Learned estimates of DFT results for known or invented materials (not first-principles results)

Within ML-DFT-r2SCAN, Sr2BiVO6 (Cmc21) is found to have a density of 5.4 g/cm³.

Within ML-r²SCAN+rVV10 shifted to the HSE06 gap, Li₄Bi₂S₅ (Pnma) is found to have an onset of direct absorption at 1 per μm of 2.6 eV.

Within ML-DFT-r2SCAN, Sn₄Ni₂Ge₄Bi (C2/m) is found to have a reflectance (633 nm) of 68 %.

Within ML-DFT-r2SCAN, RhAuGe (Fdd2) is found to have a mean interband ε2 from 800 to 2500 nm of 35.

Ca2YZr5Ir2Au2 (P-3m1) was studied in ML-DFT-r2SCAN, where its reflectance (633 nm) equals 52 %.

Within ML-DFT-r2SCAN, Ti₂ZrPd₉ (R3m) is found to have an interband ε2 (0.75 eV) of 17.

Mg₂Ir₅B₂Sb (P4/mbm) was studied in ML-DFT-r2SCAN, where its highest plasma frequency equals 4.1 eV.

a film of Pm3̄m CoAl(110) on Fd3̄m P(110) was studied in ML-r²SCAN+rVV10 with HSE06 band edges (remark: this method failed a lab check), where its hole barrier equals 0.7 eV.

Within ML-DFT-r2SCAN, the (110) surface of Sc6UN8 (Fm-3m) (from the bulk band edges) is found to have an electron affinity of 3.0 eV.

Eu(OH3)2Br2 (C2/m) was studied in ML-r²SCAN+rVV10, where its distance to the next valence band of its spin equals 0.01 eV.

Mg₃Pd₃Ga₈ (Immm) was studied in ML-DFT-r2SCAN, where its highest plasma frequency equals 5.5 eV.

The (101) surface of BaMgS2 (Pnma) was studied in ML-r²SCAN+rVV10, where its predicted gap at face equals 2.3 eV.